These calculated values have been blurred a little, so none is exact

{"formula": "wurtzite GaN", "case": "single Mn atom replacing Ga paired with an interstitial Li atom at nearest-neighbour distance", "xc": "approximate HSE06", "transition level above valence band (+1/0) [eV]": 1.39}
{"formula": "HfO2", "case": "interstitial P atom in charge state +5, polar orthorhombic", "xc": "approximate r2SCAN", "rate-limiting migration barrier (along [0 0 1]) [eV]": 1.57}